Surrogate-model predictions

We ran estimated r²SCAN+rVV10 on hexagonal strontium (10-11)/fcc silver (100) and found that its work per unit area to separate the interface into two free surfaces is 1.55 J/m². When P-3m1 HfS2(0001) on I4/mmm KAgO(110) is calculated with estimated r²SCAN+rVV10, the work per unit area to separate the interface into two free surfaces is 0.39 J/m². We ran estimated r²SCAN+rVV10 on Tl(0001) on NaCl(110) (rock salt structure) (remark: this method failed a lab check: a work of adhesion's change between two substrates) and found that its reversible work per unit area to separate the interface into two free surfaces is 0.35 J/m². We ran estimated r²SCAN+rVV10 on orthorhombic palladium monogermanide (101)/orthorhombic platinum silicide (100) and found that its work per unit area to separate the interface into two free surfaces is 2.48 J/m². We ran estimated r²SCAN+rVV10 on V(110) on ZnWO4(010) (wolframite structure) (remark: this method failed a lab check: a work of adhesion's change between two substrates) and found that its reversible work per unit area to separate the interface into two free surfaces is 2.7 J/m². We ran estimated r²SCAN+rVV10 on In(101) on Pt-ended PtCoO2(0001) (delafossite structure) (remark: this method has passed no lab check, and failed one on pairs that react) and found that its reversible work per unit area to separate the interface into two free surfaces is 4.08 J/m². We ran estimated r²SCAN+rVV10 on α2-Ti3Al (0001)/hexagonal praseodymium (0001) and found that its work per unit area to separate the interface into two free surfaces is 2.63 J/m². We ran estimated r²SCAN+rVV10 on orthorhombic BaPd (010)/fcc gold (100) and found that its work per unit area to separate the interface into two free surfaces is 1.76 J/m². We ran estimated r²SCAN+rVV10 on L10 platinum manganese (001)/tetragonal BST50 (110) [perovskite (100)] (remark: this method failed a lab check: work of separation) and found that its work per unit area to separate the interface into two free surfaces is 2.47 J/m². When Fm-3m NiSi2(111) on Pna21 MgGeN2(100) is calculated with estimated r²SCAN+rVV10 (remark: this method failed a lab check: work of separation), the work per unit area to separate the interface into two free surfaces is 2.24 J/m². When orthorhombic platinum digermanide (110)/trigonal CaMg2Bi2 (0001) is calculated with estimated r²SCAN+rVV10 (remark: this method failed a lab check: work of separation), the work per unit area to separate the interface into two free surfaces is 1.02 J/m². When the TaN-terminated tantalum nitride (0001) (ε-TaN type)–nickel (111) interface is calculated with estimated r²SCAN+rVV10 (remark: this method has passed no lab check, and failed one on pairs that react), the reversible work per unit area to separate the interface into two free surfaces is 2.8 J/m². When cubic holmium monotelluride (100)/orthorhombic BaAg2 (112) is calculated with estimated r²SCAN+rVV10, the work per unit area to separate the interface into two free surfaces is 1.1 J/m². When P6/mmm VB2(10-12) on C2/m NbSb2(20-1) is calculated with estimated r²SCAN+rVV10, the work per unit area to separate the interface into two free surfaces is 2.38 J/m². When antifluorite dirhodium phosphide (100)/rhombohedral LiPb (10-11) is calculated with estimated r²SCAN+rVV10, the work per unit area to separate the interface into two free surfaces is 2.73 J/m². When orthorhombic germanium selenide (100)/hexagonal manganese telluride (10-12) is calculated with estimated r²SCAN+rVV10, the work per unit area to separate the interface into two free surfaces is 0.4 J/m².